Crystal  Space group  Method  Result
ZrPdVNb  F-43m  ML-r2SCAN  plasma frequency 3.1 eV
orthorhombic Hf3Ru4Sn  Pmmm  ML-r2SCAN  plasma frequency 1.7 eV
orthorhombic LaNi2Si  Pmmn  ML-r2SCAN  plasma frequency 3.7 eV
Ba2Y4In16Au5  Im-3m  ML-r2SCAN  plasma frequency 3.1 eV
orthorhombic RbPrZn2Al2  Cmmm  ML-r2SCAN  plasma energy in r2SCAN 3.2 eV
tetragonal YPt9Al2  P4/mmm  ML-r2SCAN  plasma frequency 3.9 eV
monoclinic Ge5As2Te8  C2/m  ML-r2SCAN+rVV10  plasma frequency 2.2 eV
cubic Ba2La6Fe  Fm-3m  ML-r2SCAN  plasma frequency 2.2 eV
La2Mg3ZrMn2N8  R-3m  ML-r2SCAN  plasma frequency 1.5 eV
orthorhombic La4Ag3Zn  Pmm2  ML-r2SCAN  plasma frequency 2.9 eV
orthorhombic Ba4Cu3Ga  Pmm2  ML-r2SCAN  plasma frequency 2.5 eV
orthorhombic Fe5Pd6Ir  Immm  ML-r2SCAN  plasma frequency 4.9 eV
rhombohedral Ca5Ag4Sn  R3m  ML-r2SCAN  plasma frequency 3.6 eV
CaMnCuGe2  I-4m2  ML-r2SCAN  plasma frequency 3.4 eV
tetragonal Y6Sc3AlZn6Cr2  P42/mmc  ML-r2SCAN  plasma frequency 2.1 eV
Ca6Y3Mg3N5  R-3m  ML-r2SCAN  plasma frequency 2.8 eV
tetragonal In2BiSe  P4/mmm  ML-r2SCAN+rVV10  plasma frequency 6.0 eV
monoclinic CrRu3  P2/m  ML-r2SCAN  plasma frequency 5.0 eV
tetragonal HoHf2Ag15IrRh2  P4/mmm  ML-r2SCAN  plasma frequency 3.7 eV
tetragonal Ca3In12Sn  P4/mmm  ML-r2SCAN  plasma frequency 5.6 eV
tetragonal VCo18Sb4W  P4/mmm  ML-r2SCAN  plasma frequency 2.6 eV
trigonal La2ScSb3  P-3m1  ML-r2SCAN+rVV10  plasma frequency 1.6 eV
monoclinic Sc2Pt4CuMo  C2  ML-r2SCAN  plasma frequency 3.1 eV
trigonal Sc4Zn6P3Pd20  P-3m1  ML-r2SCAN  plasma frequency 3.0 eV
orthorhombic Ca2Al7SnPt4  Pnma  ML-r2SCAN  plasma frequency 3.7 eV
tetragonal In9Ge2Pt36Rh  P4mm  ML-r2SCAN  plasma frequency 3.1 eV
tetragonal SrLa2GeN  P4/mmm  ML-r2SCAN+rVV10  plasma frequency 3.4 eV
tetragonal Y2IrSn  P4/mmm  ML-r2SCAN  plasma frequency 4.7 eV
Ti2Cu9Au  Immm  ML-r2SCAN  plasma frequency 3.4 eV
orthorhombic YFe2GeP  Pca21  ML-r2SCAN  plasma frequency 1.4 eV
monoclinic ordered Ba0.5Sr0.5Sn2  P2/m  ML-r2SCAN  plasma frequency 1.0 eV
La2Ag2NiO4  P4/mmm  ML-r2SCAN  plasma frequency 2.3 eV